Approximate values from a learned model for materials that may not exist (not first-principles results):

V(110)/δ-MoN-type MoN(10−11) by ML-r2SCAN+rVV10 (remark: this method failed a lab check) => work of separation 5.23 J/m²
CuAu(101)/N-terminated TaN(10−12) (tungsten carbide type) by ML-r2SCAN+rVV10 (remark: this method failed a lab check) => work of separation 1.57 J/m²